Estimates, from a fitted model

Columns: ML-estimated shear modulus [GPa]; ML-estimated highest optical phonon frequency [cm-1]; ML-estimated bulk modulus [gigapascals]; ML-estimated melting point [K]; ML-estimated coefficient of thermal conductivity [W/(cm K)]
GaNiMg | 41 310 91 1074 0.401
Cr3AlO [Pm-3m, cubic] | 90 560 160 1713 0.083
Zr0.97Ho0.03O1.971 | 90 740 181 2703 0.054
PrP5 | 30 490 51 1283 0.0344
Mn3N | 90 570 149 1555 0.123
CaCoTi | 21 290 44.8 1097 0.188
molybdenum monocarbide | 240 590 351 2913 1.30
Sn2Cs2O5 | 25 740 55 1405 0.0226
Ba0.92Ni4Sb4.53Sn7.47 | 42 210 83 1056 0.170
PrTaO4 | 71 820 156 2146 0.0254
MoO6RuSr | 36 810 86 1436 0.0313
NaIn2AuO5 | 51 650 126 1502 0.0364
NdB2Rh2C | 61 1100 197 1984 0.189
P2I4O19 | 18 1200 25.9 562 0.0347
Ni3S | 56 390 152 1232 0.118
FeGa2 | 63 290 125 1054 0.0323
Ti4.5288Rh0.5032Si2.688Al0.28 | 100 460 147 2061 0.085
CdLi2F4 | 24 510 59 1024 0.0239
Sn0.48Zr2.52Ni2 | 52 250 134 1673 0.121
PtMnC | 65 800 171 1451 0.090
NiTi2KSb2 [R3m, rhombohedral] | 28 300 51 1430 0.0418
Ca2MgF6 | 39 480 81 1427 0.0479
TiHf6Si2C5 | 140 680 196 2891 0.250
EuAu2Si0.27Ge1.73 | 30 260 85 1261 0.195